Zn(0001) bonded to SiO$_2$(101) (α-cristobalite type) | ML-r²SCAN+rVV10 with HSE06 band edges | n-type Schottky barrier height 3.63 eV
Pm-3m TaIr3(100) on Fdd2 TiP2S6(110) | ML-r²SCAN+rVV10 with HSE06 band edges (remark: this method failed a lab check) | n-type Schottky barrier height 0.74 eV
non-crystalline GeSiSe (atomic ratio Ge:Si:Se = 22:25:53) | ML-HSE06 hybrid DFT (remark: a learned potential made the glass) | estimated electronic gap not counting tail states 2.20 eV
tetragonal Pb$_2$RbCs$_3$Ge$_2$ [No. 122] | ML-r²SCAN+rVV10 | average LTC at 300 K excluding isotope scattering, from r2SCAN Boltzmann transport calculations 0.240 W/(m K)
cubic Cu$_3$Zr$_3$O [No. 227], (111) facet | ML-r2SCAN meta-GGA | surface energy per unit area 1.71 J m-2
Pt-doped Rh at 450 K | ML-r2SCAN meta-GGA | intergranular segregation free energy -0.22 eV
Sc3RhN [Ia-3d] | ML-r2SCAN meta-GGA | heat of formation -1.22 eV atom⁻¹
MgPd on amorphous HfO2 | ML-r2SCAN meta-GGA (remark: a learned potential made the glass) | rigid work of separation 1.93 J m-2
hexagonal Rh$_3$RuLa$_2$ [No. 194] | ML-r2SCAN meta-GGA | heat of formation -0.55 eV atom⁻¹
amorphous Y38La32Al30 oxide | ML-r2SCAN meta-GGA (remark: a learned potential made the glass) | low-frequency dielectric constant 18.1
monoclinic Mn$_5$Y$_6$CaO$_{18}$ [No. 4], (10$\bar{1}$) facet, from the bulk band edges | ML-r²SCAN+U | ionisation energy 4.36 eV
orthorhombic MgBa$_4$Si$_2$N$_6$ [No. 70], C dopant on a N site (C$_{\mathrm{N}}$) | ML-DD-RSH-CAM (remark: further charges may be stable) | charge-state transition level (0/+) referenced to the VBM 0.45 eV
interface of AlP$_{1-x}$Sb$_x$ (x = 0.6875) with AlAs$_{1-x}$Sb$_x$ (x = 0.4375), strained to AlSb (001) | ML-HSE06 + spin-orbit coupling (remark: this method failed a lab check) | valence-band edge of AlP$_{0.3125}$Sb$_{0.6875}$ above that of AlAs$_{0.5625}$Sb$_{0.4375}$ 0.07 eV
non-crystalline Si–Al–Ca–O (25.1 at.% Si, 8.5 at.% Al, 1.8 at.% Ca and 64.7 at.% O) | ML-r²SCAN+rVV10 (remark: a learned potential made the glass) | density 2.38 g/cc
crystalline NiTaN2 on amorphous Al2O3 | ML-r2SCAN meta-GGA (remark: a learned potential made the glass) | rigid work of separation 1.55 J m-2
In0.6875Ga0.3125As/In0.5Al0.5As on InP(001) | ML-HSE06 + spin-orbit coupling (remark: this method failed a lab check) | conduction-band edge of In$_{0.5}$Al$_{0.5}$As above that of In$_{0.6875}$Ga$_{0.3125}$As 0.63 eV
cubic LiCl(100) grown on rhombohedral Al$_2$O$_3$(0001) | ML-r²SCAN+rVV10 with HSE06 band edges | valence-band edge of LiCl above that of Al$_2$O$_3$ 0.10 eV
I4/mcm CuAl2(101) on P63/mmc Er(0001) | ML-r²SCAN+rVV10 (remark: this method failed a lab check) | work of separation W$_{sep}$ 2.99 J m-2
orthorhombic Sr$_2$SiS$_4$ [No. 40] | ML-HSE06 hybrid DFT | estimated band gap E$_g$ 4.25 eV
Sr3GeCl2 [C2/m], temperature: 300 | ML-r2SCAN meta-GGA | average LTC at 300 K excluding isotope scattering, from r2SCAN Boltzmann transport calculations 0.88 W/(m K)
orthorhombic RuSi$_2$ [No. 64], Si vacancy (V$_{\mathrm{Si}}$), defect formation energy minimized over growth conditions | ML-r²SCAN with HSE06 band edges (remark: further charges may be stable) | formation energy ΔE$_f$ with the Fermi level at the center of the bandgap 1.57 eV
RbCa3BiSe5 [F-43m] | ML-r²SCAN+rVV10 | B$_0$ 42.6 GPa
stack of two Th$_2$PdSe$_6$ monolayers | ML-r²SCAN+rVV10 (remark: this method failed a lab check) | ideal work of separation 0.352 J m-2
orthorhombic Au$_3$Pd$_2$ [No. 63], (010) facet | ML-DFT-LDA | surface energy per unit area 1.50 J m-2
orthorhombic Ni$_4$CoFe$_3$B$_4$ [No. 39] | ML-r2SCAN meta-GGA | intraband plasma frequency 3.12 eV
Td-MoTe$_2$/monolayer SnO contact | ML-r²SCAN+rVV10 with HSE06 band edges (remark: this method failed a lab check) | n-type Schottky barrier height 2.51 eV
orthorhombic PdZn$_2$O$_4$ [No. 62] | ML-r2SCAN meta-GGA | electron band mass 1.29 m₀
non-crystalline GaTe (atomic ratio Ga:Te = 15:85) | ML-r²SCAN+rVV10 (remark: a learned potential made the glass) | energy of formation -0.03 eV atom⁻¹
interface of SrHfO$_3$ with NaSbO$_3$, strained to Ba$_{0.5}$Sr$_{0.5}$TiO$_3$ (001) | an ML model of a dielectric-dependent hybrid + spin-orbit coupling (remark: this method failed a lab check) | conduction-band edge of NaSbO$_3$ above that of SrHfO$_3$ -3.69 eV
orthorhombic TaCaCsRbAs$_3$ [No. 62] | ML-HSE06 hybrid DFT | estimated band gap E$_g$ 1.47 eV
orthorhombic WMo$_3$S$_9$O$_3$ [No. 33], F dopant on an O site (F$_{\mathrm{O}}$) | ML-DD-RSH-CAM (remark: further charges may be stable) | charge-state transition level (0/+) referenced to the VBM 1.24 eV
ScBN2 [R-3c] | ML-HSE06 hybrid DFT | estimated band gap E$_g$ 3.37 eV